Task: estimate the ML-r2SCAN with HSE06 band edges result for a Ca₂N/H-terminated diamond(111) Schottky junction (remark: this method failed a lab check).
Answer: φBn 3.75 eV

Q: What does ML-r2SCAN with HSE06 band edges give for In on SiGe(110) (remark: this method failed a lab check)?
A: The φBn is 0.88 eV.

Task: estimate the ML-r2SCAN with HSE06 band edges result for a ZrGe₂/AlN(10-10) Schottky junction (remark: this method failed a lab check).
Answer: φBn 2.37 eV

Q: What does ML-r2SCAN with HSE06 band edges give for a Nb₅Sb₄/diamond(110) Schottky junction (remark: this method failed a lab check)?
A: The φBn is 4.28 eV.

Task: estimate the ML-r2SCAN with HSE06 band edges result for a TiB₂/GaN(10-10) Schottky junction (remark: this method failed a lab check).
Answer: φBn 0.79 eV

Task: estimate the ML-r2SCAN with HSE06 band edges result for a Nb₃Au/Ga₂AsP(001) Schottky junction (remark: this method failed a lab check).
Answer: φBn 0.98 eV

Q: What does ML-r2SCAN with HSE06 band edges give for CuAl on AlN(10-10) (remark: this method failed a lab check)?
A: The φBn is 2.65 eV.

Q: What does ML-r2SCAN with HSE06 band edges give for a Rh₂Ge/Ga₂AsSb(110) Schottky junction (remark: this method failed a lab check)?
A: The φBn is 0.15 eV.

Task: estimate the ML-r2SCAN with HSE06 band edges result for a Tb/4H-SiC(0001) Schottky junction (remark: this method failed a lab check; 4f levels left out).
Answer: φBn 1.13 eV

Q: What does ML-r2SCAN with HSE06 band edges give for an Ag/4H-SiC(0001) Schottky junction (remark: this method failed a lab check)?
A: The φBn is 1.54 eV.

Task: estimate the ML-r2SCAN with HSE06 band edges result for ScIn3 on c-BN(001) (remark: this method failed a lab check).
Answer: φBn 2.99 eV

Task: estimate the ML-r2SCAN with HSE06 band edges result for a Nb₃Os/AlGaN₂(000-1) Schottky junction (remark: this method failed a lab check).
Answer: φBn 1.70 eV

Task: estimate the ML-r2SCAN with HSE06 band edges result for WRh3 on AlGaSb2(110) (remark: this method failed a lab check).
Answer: φBn 0.51 eV

Task: estimate the ML-r2SCAN with HSE06 band edges result for Pd3Sn on InGaP2(001) (remark: this method failed a lab check).
Answer: φBn 0.91 eV

Q: What does ML-r2SCAN with HSE06 band edges give for a Cr₃Ga/Si(001) Schottky junction, with interfacial Au (remark: this method failed a lab check)?
A: The φBn is 0.57 eV.

Q: What does ML-r2SCAN with HSE06 band edges give for Ta3Sn on 3C-SiC(110) (remark: this method failed a lab check)?
A: The φBn is 0.35 eV.

Task: estimate the ML-r2SCAN with HSE06 band edges result for a V₂C/ZnSe(001) Schottky junction (remark: this method failed a lab check).
Answer: φBn 1.03 eV

Q: What does ML-r2SCAN with HSE06 band edges give for a Pt₇Cu/6H-SiC(000-1) Schottky junction (remark: this method failed a lab check)?
A: The φBn is 0.86 eV.

Task: estimate the ML-r2SCAN with HSE06 band edges result for a WC/CdTe(001) Schottky junction (remark: this method failed a lab check).
Answer: φBn 0.38 eV

Task: estimate the ML-r2SCAN with HSE06 band edges result for a ZrAs/AlGaN₂(0001) Schottky junction (remark: this method failed a lab check).
Answer: φBn 1.55 eV

Task: estimate the ML-r2SCAN with HSE06 band edges result for a Rh₃Se₈/GaAs(110) Schottky junction (remark: this method failed a lab check).
Answer: φBn 0.69 eV

Task: estimate the ML-r2SCAN with HSE06 band edges result for a NiAs/GaN(0001) Schottky junction (remark: this method failed a lab check).
Answer: φBn 0.83 eV

Q: What does ML-r2SCAN with HSE06 band edges give for a NiSi₂/α-Ga₂O₃(0001) Schottky junction (remark: this method failed a lab check)?
A: The φBn is 0.56 eV.

Task: estimate the ML-r2SCAN with HSE06 band edges result for a Zr₂Pd/GaN(000-1) Schottky junction (remark: this method failed a lab check).
Answer: φBn 0.42 eV

Q: What does ML-r2SCAN with HSE06 band edges give for a Gd₃Si₅/ZnO(10-10) Schottky junction (remark: this method failed a lab check; 4f levels left out)?
A: The φBn is -0.33 eV.

Task: estimate the ML-r2SCAN with HSE06 band edges result for a Sc₃FeC₄/InGaP₂(110) Schottky junction (remark: this method failed a lab check).
Answer: φBn 0.66 eV

Q: What does ML-r2SCAN with HSE06 band edges give for an Al/ZnO(10-10) Schottky junction (remark: this method failed a lab check)?
A: The φBn is -0.45 eV.

Task: estimate the ML-r2SCAN with HSE06 band edges result for Hf5Si3 on CdTe(001) (remark: this method failed a lab check).
Answer: φBn 0.41 eV

Q: What does ML-r2SCAN with HSE06 band edges give for a TiP/AlGaN₂(0001) Schottky junction (remark: this method failed a lab check)?
A: The φBn is 1.54 eV.

Q: What does ML-r2SCAN with HSE06 band edges give for a Ta₃Sn/β-Ga₂O₃(100) Schottky junction (remark: this method failed a lab check)?
A: The φBn is 0.45 eV.

Task: estimate the ML-r2SCAN with HSE06 band edges result for a RuGa/AlGaSb₂(110) Schottky junction (remark: this method failed a lab check).
Answer: φBn 0.50 eV

Task: estimate the ML-r2SCAN with HSE06 band edges result for an Ir₂P/CdTe(001) Schottky junction (remark: this method failed a lab check).
Answer: φBn 0.50 eV